Estimated by a model fitted to DFT

{"formula": "Pnma Cr₃C₂(001) on P4/nmm HfSiS(001)", "xc": "ML-predicted r²SCAN+rVV10", "work per unit area to separate the interface into two free surfaces [J m-2]": 2.17}
{"formula": "P63/mmc Mo2GaC(10-12) on R-3m RbSmO2(0001)", "xc": "ML-predicted r²SCAN+rVV10", "remark": "this method failed a lab check: work of separation", "work per unit area to separate the interface into two free surfaces [J m-2]": 0.56}
{"formula": "Fm3̄m Au(110) on I4̄2d ZnGeAs₂(101)", "xc": "ML-predicted r²SCAN+rVV10", "remark": "this method failed a lab check: work of separation", "work per unit area to separate the interface into two free surfaces [J m-2]": 1.37}
{"formula": "P4₂/mnm IrO₂(100) on F4̄3m HoNiSb(110)", "xc": "ML-predicted r²SCAN+rVV10", "remark": "this method failed a lab check: work of separation", "work per unit area to separate the interface into two free surfaces [J m-2]": 3.43}
{"formula": "Im3̄m Ir₃Ge₇(100) on Fm3̄m TaN(100)", "xc": "ML-predicted r²SCAN+rVV10", "work per unit area to separate the interface into two free surfaces [J m-2]": 2.18}
{"formula": "P6₃/m Si₃N₄(112̄0) on P4₂/mnm TiO₂(100)", "xc": "ML-predicted r²SCAN+rVV10", "work per unit area to separate the interface into two free surfaces [J m-2]": 1.96}
{"formula": "Pm3̄m Ni₃Si(110) on Fm3̄m AgBr(100)", "xc": "ML-predicted r²SCAN+rVV10", "remark": "this method failed a lab check: work of separation", "work per unit area to separate the interface into two free surfaces [J m-2]": 1.63}
{"formula": "P4₂/mnm MnF₂(100) on Pm3̄m KMgF₃(110)", "xc": "ML-predicted r²SCAN+rVV10", "work per unit area to separate the interface into two free surfaces [J m-2]": 0.95}
{"formula": "Fm3̄m CaSe(100) on P2/c ZnWO₄(010)", "xc": "ML-predicted r²SCAN+rVV10", "work per unit area to separate the interface into two free surfaces [J m-2]": 0.52}
{"formula": "Pnnm CaCl₂(010) on Fm3̄m Cs₂TeCl₆(110)", "xc": "ML-predicted r²SCAN+rVV10", "work per unit area to separate the interface into two free surfaces [J m-2]": 0.21}
{"formula": "Fm3̄m Mg₂Si(111) on P2₁/m PbTi₃O₇(100)", "xc": "ML-predicted r²SCAN+rVV10", "work per unit area to separate the interface into two free surfaces [J m-2]": 1.28}
{"formula": "I4/mmm Sr₄As₂O(001) on I4₁/amd GdVO₄(110)", "xc": "ML-predicted r²SCAN+rVV10", "work per unit area to separate the interface into two free surfaces [J m-2]": 0.85}
{"formula": "P6₃/mmc Ti(0001) on Cmcm Fe₃Al₂Si₄(010)", "xc": "ML-predicted r²SCAN+rVV10", "work per unit area to separate the interface into two free surfaces [J m-2]": 4.04}
{"formula": "Fm3̄m Ca(100) on Pa3̄ FeS₂(100)", "xc": "ML-predicted r²SCAN+rVV10", "remark": "this method failed a lab check: work of separation", "work per unit area to separate the interface into two free surfaces [J m-2]": 3.77}
{"formula": "Fm3̄m Al(111) on I4₁md TaAs(001)", "xc": "ML-predicted r²SCAN+rVV10", "work per unit area to separate the interface into two free surfaces [J m-2]": 4}
{"formula": "Pm3̄m LaSn₃(100) on Pm3̄n Nb₃Au(100)", "xc": "ML-predicted r²SCAN+rVV10", "work per unit area to separate the interface into two free surfaces [J m-2]": 2.96}
{"formula": "Pna2₁ ZnSiN₂(100) on P4/nmm LaCuOSe(101)", "xc": "ML-predicted r²SCAN+rVV10", "work per unit area to separate the interface into two free surfaces [J m-2]": 1.53}
{"formula": "Pm3̄m TiIr₃(111) on Im3̄m V(111)", "xc": "ML-predicted r²SCAN+rVV10", "work per unit area to separate the interface into two free surfaces [J m-2]": 5.36}
{"formula": "Cmcm ZrSi₂(021) on I4₁/amd ThCl₄(100)", "xc": "ML-predicted r²SCAN+rVV10", "remark": "this method failed a lab check: work of separation", "work per unit area to separate the interface into two free surfaces [J m-2]": 0.32}
{"formula": "Fm3̄m Co(111) on F4̄3m AlSb(110)", "xc": "ML-predicted r²SCAN+rVV10", "remark": "this method failed a lab check: work of separation", "work per unit area to separate the interface into two free surfaces [J m-2]": 2.04}
{"formula": "Fm3̄m Ca(111) on Pm3̄m YbHg(110)", "xc": "ML-predicted r²SCAN+rVV10", "work per unit area to separate the interface into two free surfaces [J m-2]": 1.4}
{"formula": "P6₃/mmc WB₂(0001) on P3̄m1 MgBe₂N₂(0001)", "xc": "ML-predicted r²SCAN+rVV10", "remark": "this method failed a lab check: work of separation", "work per unit area to separate the interface into two free surfaces [J m-2]": 4.08}
{"formula": "P3̄m1 Hf₂N₂S(0001) on P4/nmm BaZrN₂(001)", "xc": "ML-predicted r²SCAN+rVV10", "work per unit area to separate the interface into two free surfaces [J m-2]": 0.82}
{"formula": "P4/mmm TiAlN₂(001) [rock salt (100)] on Fm3̄m KI(110)", "xc": "ML-predicted r²SCAN+rVV10", "remark": "this method failed a lab check: work of separation", "work per unit area to separate the interface into two free surfaces [J m-2]": 0.4}